Approximate values from a learned model for known or invented materials (not simulated directly):

Ni$_{2}$Fe$_{3}$Al$_{4}$ (I4/mmm, tetragonal) by ML-r2SCAN, quasi-harmonic to first order => direction-averaged linear expansion coefficient α$_{L}$(300 K) computed with the r2SCAN functional 11.5 ppm/°C
CrMg$_{2}$Tl (Fm-3m, cubic), (1 0 0) surface plane by ML-r²SCAN => surface energy γ 0.76 J/m2
Si–N–H glass (78 at.% Si, 6 at.% N and 16 at.% H, density 2.151 g/cm³) by ML-r2SCAN+rVV10 (remark: a learned potential made the glass) => E$_{form}$ 0.14 eV atom⁻¹
two-layer AlSiSe$_{3}$ by ML-r2SCAN+rVV10 (remark: this method failed a lab check) => energy per unit area required to separate the layers 0.246 J/m2
YGe$_{3}$N$_{5}$ (P-6m2, hexagonal) by ML-r²SCAN => B$_{0}$ 158 GPa
Ni(111) on WO$_{3}$(001) by ML-r2SCAN+rVV10 with HSE06 band edges => Φ$_{Bn}$ 0.23 eV
RbHg$_{3}$O (I4mm, tetragonal) by ML-r2SCAN+rVV10 => ΔE$_{f}$ -0.49 eV atom⁻¹
Y$_{2}$CuSi$_{3}$ (Fmmm, orthorhombic) by ML-PBEsol => estimated band gap 0.00 eV
Ta$_{0.5}$Nb$_{0.29}$Bi$_{0.21}$O$_{2.29}$ glass by ML-r2SCAN+rVV10 (remark: a learned potential made the glass) => E$_{form}$ -2.72 eV atom⁻¹
Zn$_{2}$GeTe$_{4}$ (I-4, tetragonal), temperature: 300 by ML-r²SCAN => isotropic average of the lattice thermal conductivity tensor at 300 K without isotopic disorder (phonon Boltzmann equation, r2SCAN meta-GGA) 5.0 W m⁻¹ K⁻¹
AgMg(110) on La-terminated La$_{2}$SiO$_{5}$(010) by ML-r2SCAN+rVV10 (remark: this method failed a lab check) => reversible work per unit area to separate the interface into two free surfaces 0.93 J/m2
La$_{6}$N$_{5}$F (C2/m, monoclinic), (1 3 1) surface plane by ML-r2SCAN+rVV10 => work function φ 1.78 eV
(C$_{4}$H$_{6}$O$_{4}$)(CH$_{4}$ON$_{2}$) (C2/c, monoclinic) by ML-r2SCAN and r2SCAN+rVV10 => high-frequency dielectric constant ε$_{∞}$ 2.47
Ra$_{2}$MgCdAs$_{2}$H$_{2}$ (P3m1, trigonal) by ML-r²SCAN => G 25.2 GPa
monolayer PtS$_{2}$ in contact with 1T-TaS$_{2}$ by ML-r2SCAN+rVV10 with HSE06 band edges (remark: this method failed a lab check) => Φ$_{Bn}$ 0.96 eV
LaCoNi2 (Pmma) by ML-PBEsol => B$_{0}$ 115 GPa
Hg$_{2}$SeS (R-3m, rhombohedral), Se-on-Hg antisite, at the allowed chemical potentials that minimize its formation energy by ML-r2SCAN with HSE06 band edges (remark: further charges may be stable) => ΔH$_{f}$ (E$_{F}$ = E$_{VBM}$ + E$_{g}$/2) 0.82 eV
In2PdGe (Amm2) by ML-r²SCAN => plasma frequency 6.17 eV
Ba$_{6}$Ge$_{3}$Ir$_{2}$O$_{8}$ (Imma, orthorhombic) by ML-r2SCAN+rVV10 => estimated band gap 0.00 eV
Si$_{0.5}$Nb$_{0.27}$Zr$_{0.23}$O$_{2.135}$ glass by ML-r2SCAN+rVV10 (remark: a learned potential made the glass) => E$_{form}$ -3.05 eV atom⁻¹
CdZnGe$_{2}$Sb$_{4}$ (I-4, tetragonal), La at the Cd position by ML-r2SCAN with HSE06 band edges (remark: further charges may be stable) => transition level ε(+1/0) measured from the VBM 0.36 eV
interface between ZrMo$_{2}$ and AlN(000-1) by ML-r2SCAN with HSE06 band edges (remark: this method failed a lab check) => Φ$_{Bn}$ 1.18 eV
Zn$_{3}$GaSe$_{3}$N (P3m1, trigonal), (01-11) surface plane by ML-r²SCAN => surface energy γ 0.54 J/m2
InTiWN$_{2}$ (P4mm, tetragonal) by ML-r²SCAN => plasma frequency 4.44 eV
BaLaAuTe$_{2}$Se (Cmcm, orthorhombic) by ML-r2SCAN and r2SCAN+rVV10 => low-frequency dielectric constant 16.3
PbNdB$_{2}$O$_{5}$ (P4/mmm, tetragonal) by ML-r2SCAN+U => G 40.1 GPa
interface between BaSi$_{6}$ and AlGaN$_{2}$(000-1) by ML-r2SCAN with HSE06 band edges (remark: this method failed a lab check) => Φ$_{Bn}$ 1.60 eV
K$_{3}$CuNb$_{2}$O$_{9}$ (Cmcm, orthorhombic) by ML-HSE06 => estimated band gap 1.78 eV
P63/mmc Cr2AlC(0001) on P42/nmc ZrO2(001) by ML-r2SCAN+rVV10 with HSE06 band edges (remark: this method failed a lab check) => Φ$_{Bn}$ 1.10 eV
Al$_{0.9375}$In$_{0.0625}$As/AlSb$_{0.25}$As$_{0.75}$ heterojunction on a (001) GaAs substrate by ML-HSE06+SOC (remark: this method failed a lab check) => conduction band offset (second layer relative to the first layer) -0.08 eV
Rb$_{2}$TiCl$_{4}$F$_{2}$ (C2/m, monoclinic) by ML-r2SCANh => high-frequency dielectric constant ε$_{∞}$ 2.68
InAs0.875Sb0.125/Al0.8125Ga0.1875As0.3125Sb0.6875 on AlSb(110) by ML-HSE06+SOC (remark: this method failed a lab check) => valence band offset (first layer relative to the second layer) -0.07 eV